Properties predicted by machine learning for real and hypothetical materials.

| crystal | method | remark | result |
|---|---|---|---|
| monolayer MoS₂ channel with a Ga₀.₆Ti₀.₄O₁.₇ dielectric | ML-r²SCAN with hybrid band edges | a learned potential made the glass; this method failed a lab check | conduction band offset (CBO, Ga₀.₆Ti₀.₄O₁.₇ relative to MoS₂) 1.02 eV |
| amorphous Ti0.8La0.2O1.9 on monolayer MoS2 | ML-r²SCAN with hybrid band edges | a learned potential made the glass; this method failed a lab check | conduction band offset (CBO, Ti₀.₈La₀.₂O₁.₉ relative to MoS₂) 1.13 eV |
| GaN channel with a Hf₀.₉In₀.₁O₁.₆₇N₀.₁₉ dielectric | ML-r²SCAN with hybrid band edges | a learned potential made the glass; this method failed a lab check | conduction band offset (CBO, Hf₀.₉In₀.₁O₁.₆₇N₀.₁₉ relative to GaN) 1.16 eV |
| GaN channel with a Si₀.₇Lu₀.₃O₁.₈₅ dielectric | ML-r²SCAN with hybrid band edges | a learned potential made the glass; this method failed a lab check | conduction band offset (CBO, Si₀.₇Lu₀.₃O₁.₈₅ relative to GaN) 3.28 eV |
| SiGe channel with a CaTiO₃ dielectric | ML-r²SCAN with hybrid band edges | a learned potential made the glass; this method failed a lab check | conduction band offset (CBO, CaTiO₃ relative to SiGe) 1.43 eV |
| GaN channel with a Hf₀.₇Sc₀.₃O₁.₁₃N₀.₄₈ dielectric | ML-r²SCAN with hybrid band edges | a learned potential made the glass; this method failed a lab check | conduction band offset (CBO, Hf₀.₇Sc₀.₃O₁.₁₃N₀.₄₈ relative to GaN) 1.09 eV |
| GaN channel with a Ga₂Sn₂O₇ dielectric | ML-r²SCAN with hybrid band edges | a learned potential made the glass; this method failed a lab check | conduction band offset (CBO, Ga₂Sn₂O₇ relative to GaN) -0.77 eV |
| monolayer WSe₂ channel with a La₀.₈Ta₀.₂O₁.₇ dielectric | ML-r²SCAN with hybrid band edges | a learned potential made the glass; this method failed a lab check | conduction band offset (CBO, La₀.₈Ta₀.₂O₁.₇ relative to WSe₂) 2.92 eV |
| 4H-SiC channel with a Ti₀.₉B₀.₁Te₁.₉₅ dielectric | ML-r²SCAN with hybrid band edges | a learned potential made the glass; this method failed a lab check | conduction band offset (CBO, Ti₀.₉B₀.₁Te₁.₉₅ relative to 4H-SiC) 0.37 eV |
| GaN channel with a Si₀.₈Al₀.₂O₁.₉ dielectric | ML-r²SCAN with hybrid band edges | a learned potential made the glass; this method failed a lab check | conduction band offset (CBO, Si₀.₈Al₀.₂O₁.₉ relative to GaN) 4.00 eV |
| InSb channel with a Ti₀.₉Dy₀.₁O₁.₉₅ dielectric | ML-r²SCAN with hybrid band edges | a learned potential made the glass; this method failed a lab check; 4f levels left out | conduction band offset (CBO, Ti₀.₉Dy₀.₁O₁.₉₅ relative to InSb) 1.79 eV |
| In₂AsP channel with a Si₀.₈Nd₀.₂O₁.₉ dielectric | ML-r²SCAN with hybrid band edges | a learned potential made the glass; this method failed a lab check; 4f levels left out | conduction band offset (CBO, Si₀.₈Nd₀.₂O₁.₉ relative to In₂AsP) 4.25 eV |